Estimates, from a fitted model

Columns: ML-estimated fundamental band gap [eV]; ML-estimated thermal conductivity κ [W/(cm K)]
BaFH2I: 4.9 0.0134
K$_{3}$Sb$_{2}$I$_{9}$: 2.0 0.00337
Cs$_{0.85}$K$_{0.15}$H$_{5}$O$_{3}$: 5.9 0.0097
Tl$_{0.9}$In$_{0.6}$Sn$_{0.4}$Se$_{2}$ (I4/mcm, tetragonal): 1.3 0.00430
K$_{5}$HGeO$_{5}$ (C2/m, monoclinic): 4.2 0.0113
TbInS$_{3}$: 1.7 0.0120
CdMg(GeSb$_{2}$)$_{2}$: 0.59 0.0317
NdMgAsO: 2.0 0.0422
P-3 Cu2Sn(GaSe3)2: 1.2 0.0184
Cs$_{3}$AlN$_{2}$: 1.6 0.0113
Eu$_{0.98}$Sr$_{0.02}$Mn$_{2}$P$_{2}$: 0.64 0.0382
Li2ZnSi2Se6: 3.2 0.0167
CaHfO$_{0.99}$Te$_{2.01}$: 1.2 0.0136
MgCd$_{3}$Te$_{3.92}$S$_{0.08}$: 1.9 0.0196
K$_{3}$BO$_{0.6}$S$_{2.4}$: 3.5 0.0100
Nd$_{3}$BiWO$_{9}$: 3.2 0.0122